ML estimates for possibly hypothetical materials (not simulated directly).

We ran ML-r2SCAN+D3 on a-Ga8As31Sb6Te45Se10 (remark: a learned potential made the glass) and found that its estimated energy gap excluding band tails is 1.10 eV.
When a-Si16S84 is calculated with ML-HSE06 (remark: a learned potential made the glass), the estimated energy gap excluding band tails is 3.48 eV.
When a-Ge15Sb48Se37 is calculated with ML-HSE06 (remark: a learned potential made the glass), the estimated energy gap excluding band tails is 1.38 eV.
We ran ML-HSE06 on a-Si9Sb11Te11Se69 (remark: a learned potential made the glass) and found that its estimated energy gap excluding band tails is 1.79 eV.
When amorphous Ge34As11Se55 is calculated with ML-HSE06 (remark: a learned potential made the glass), the estimated energy gap excluding band tails is 2.00 eV.
When a-Ge26Sb10S64 is calculated with ML-HSE06 (remark: a learned potential made the glass), the estimated energy gap excluding band tails is 2.90 eV.
When a-Si0.68Ta0.32O1.103N0.705 is calculated with ML-r²SCAN (remark: a learned potential made the glass), the estimated Eg (with band tails) is 2.36 eV.
We ran ML-HSE06 on amorphous Ge23Si28Se29S20 (remark: a learned potential made the glass) and found that its estimated energy gap excluding band tails is 2.17 eV.
We ran ML-HSE06 on amorphous As28Se38S34 (remark: a learned potential made the glass) and found that its estimated energy gap excluding band tails is 2.40 eV.
We ran ML-r²SCAN on a-(SiO2)0.57(SrO)0.43 (remark: a learned potential made the glass) and found that its estimated Eg (with band tails) is 4.28 eV.
When a-Ga6Sb19Te49Se26 is calculated with ML-HSE06 (remark: a learned potential made the glass), the estimated energy gap excluding band tails is 1.28 eV.
When a-Si18Te19S63 is calculated with ML-HSE06 (remark: a learned potential made the glass), the estimated energy gap excluding band tails is 2.38 eV.